Al2SbTeAs [Cm] by ML-r²SCAN => ε_s 11.0
K2WF6 [P-3m1] by ML-r2SCAN and HSE06 => ε_s 7.1
LiCrS2 [R3m] by ML-r2SCAN and PBEsol+U => ε_s 15.7
rhombohedral ZnTiO3 [R-3] by ML-r2SCANh => ε_s 23.2
tetragonal Li3Zn4NbSe4S4 [P-4] by ML-r²SCAN => ε_s 8.5
monoclinic Mg2Ti3Ge7O22 [P2/m] by ML-r2SCAN+U and HSE06 => ε_s 14.8
Ca2B6O11 [P4bm] by ML-r²SCAN => ε_s 7.3
hexagonal Y2HoScFe2O9 [P6_3/mmc] by ML-r2SCAN+U and HSE06 => ε_s 20.9